Machine-learning estimates, not calculations

compound & method & remark & work of separation [J/m²] \\
\hline
L12 Ni$_3$Si (100)/cubic Ti$_2$C (100) stack & ML-r2SCAN+rVV10 & - & 4.35 \\
hexagonal V$_2$AlC (0001)/α-Ti$_3$SiC$_2$ (0001) stack & ML-r2SCAN+rVV10 & - & 4.97 \\
I4/m Ta4N5(001) on I41/a HfGeO4(001) & ML-r2SCAN+rVV10 & this method failed a lab check: work of separation & 2.16 \\
B1 KF (100)/B3 BeTe (100) stack & ML-r2SCAN+rVV10 & - & 0.23 \\
CsCl-type TbMg (100)/tetragonal Sr$_2$TiO$_4$ (001) stack & ML-r2SCAN+rVV10 & this method failed a lab check: work of separation & 2.32 \\
orthorhombic Ni$_2$Si (001)/hexagonal close-packed Lu (10$\bar{1}$1) stack & ML-r2SCAN+rVV10 & - & 4.08 \\
C49 ZrSi$_2$ (001)/wurtzite-derived Zn$_2$PN$_3$ (100) stack & ML-r2SCAN+rVV10 & this method failed a lab check: work of separation & 1.71 \\
tetragonal BaMoO$_4$ (001)/cubic AlP (110) stack & ML-r2SCAN+rVV10 & - & 0.88 \\